Estimates from a network trained on simulations for known or invented materials:

When Zn3CdTe4 in P-43m is calculated with ML-r2SCAN+rVV10, the mean linear CTE at room temperature is 7.7 ppm/K.
We ran ML-r2SCAN, quasi-harmonic to first order on In₂SrZn₂ in I4/mmm and found that its average linear CTE at room temperature (r2SCAN) is 18.9 ppm/K.
We ran ML-r2SCAN on CaLi₄N₂ in I4₁/amd and found that its mean linear CTE at room temperature is 17.1 ppm/K.
When ScVFeSn in F-43m is calculated with ML-r2SCAN, quasi-harmonic to first order, the average linear CTE at room temperature (r2SCAN) is 12.9 ppm/K.
When Al₆NZr₆ in Fd3̄m is calculated with ML-r2SCAN, the mean linear CTE at room temperature is 8.2 ppm/K.
When chalcopyrite N₂SiZn is calculated with ML-r2SCAN, the mean linear CTE at room temperature is 3.8 ppm/K.
When Ir₂Ni₆V in C2/m is calculated with ML-r2SCAN, quasi-harmonic to first order, the average linear CTE at room temperature (r2SCAN) is 9.6 ppm/K.
When Hf₂La₃Li₂N₃ in I4/mmm is calculated with ML-r2SCAN, the mean linear CTE at room temperature is 10.6 ppm/K.
We ran ML-r2SCAN on CdCu₂Se₄Sn in I4̄2m and found that its mean linear CTE at room temperature is 9.1 ppm/K.
We ran ML-r2SCAN, quasi-harmonic to first order on O₄Ti₂Zn in I4₁/a and found that its average linear CTE at room temperature (r2SCAN) is 5.8 ppm/K.
When C₂Ge₃O₁₂Si in P2₁2₁2 is calculated with ML-r2SCAN, quasi-harmonic to first order, the average linear CTE at room temperature (r2SCAN) is 7.4 ppm/K.
We ran ML-r2SCAN, quasi-harmonic to first order on As₅Ti₄ in I4/m and found that its average linear CTE at room temperature (r2SCAN) is 11.1 ppm/K.
We ran ML-r2SCAN+rVV10, quasi-harmonic to first order on As₂Na₄Zn in I2₁2₁2₁ and found that its average linear CTE at room temperature (r2SCAN) is 28.4 ppm/K.
When CaGeO₂ in I4̄2d is calculated with ML-r2SCAN, quasi-harmonic to first order, the average linear CTE at room temperature (r2SCAN) is 9.9 ppm/K.
When AlBe₂CuSe₄ in I4̄2m is calculated with ML-r2SCAN, the mean linear CTE at room temperature is 8.4 ppm/K.
When BaCd₃Se₄ in I4̄2m is calculated with ML-r2SCAN, quasi-harmonic to first order, the average linear CTE at room temperature (r2SCAN) is 6.5 ppm/K.
When Al₉Hf₂Rh₃ in C2/c is calculated with ML-r2SCAN, quasi-harmonic to first order, the average linear CTE at room temperature (r2SCAN) is 8.3 ppm/K.
When CaO₆Pt₃ in C2/m is calculated with ML-r2SCAN, quasi-harmonic to first order, the average linear CTE at room temperature (r2SCAN) is 6.4 ppm/K.
We ran ML-r2SCAN+rVV10 on Se₃UV in Pnma and found that its mean linear CTE at room temperature is 11.5 ppm/K.
When BaGaZr₂ in I23 is calculated with ML-r2SCAN, quasi-harmonic to first order, the average linear CTE at room temperature (r2SCAN) is 11.7 ppm/K.
When Cr₇La₂N₉ in R3̄ is calculated with ML-r2SCAN, quasi-harmonic to first order, the average linear CTE at room temperature (r2SCAN) is 6.6 ppm/K.
We ran ML-r2SCAN on Ho₃O₆Sc in P2/c and found that its mean linear CTE at room temperature is 6.9 ppm/K.
We ran ML-r2SCAN, quasi-harmonic to first order on GeHZr in C2/m and found that its average linear CTE at room temperature (r2SCAN) is 8.9 ppm/K.
We ran ML-r2SCAN, quasi-harmonic to first order on Ti2ZnCdS6 in P1 and found that its average linear CTE at room temperature (r2SCAN) is 10.3 ppm/K.
We ran ML-r2SCAN, quasi-harmonic to first order on Ga₂Mo₂SnTa₉W₆ in P31m and found that its average linear CTE at room temperature (r2SCAN) is 5.9 ppm/K.
We ran ML-r2SCAN, quasi-harmonic to first order on Cu₂₃Na₄ in Pm3̄n and found that its average linear CTE at room temperature (r2SCAN) is 17.3 ppm/K.
When Au₉Cu₃Ir₁₄La₁₃ in P1 is calculated with ML-r2SCAN, the mean linear CTE at room temperature is 10.0 ppm/K.
We ran ML-r2SCAN on AgO₉V₅ in Pna2₁ and found that its mean linear CTE at room temperature is 7.8 ppm/K.
We ran ML-r2SCAN on B₂BaIr₂ in I4/mmm and found that its mean linear CTE at room temperature is 7.9 ppm/K.
We ran ML-r2SCAN, quasi-harmonic to first order on Al₃CuGe₆ in I4/mmm and found that its average linear CTE at room temperature (r2SCAN) is 12.4 ppm/K.
We ran ML-r2SCAN on Ga₅HfSc₄ in P4/mmm and found that its mean linear CTE at room temperature is 12.8 ppm/K.
When DyIn₉N₅V in Pnma is calculated with ML-r2SCAN, quasi-harmonic to first order, the average linear CTE at room temperature (r2SCAN) is 12.8 ppm/K.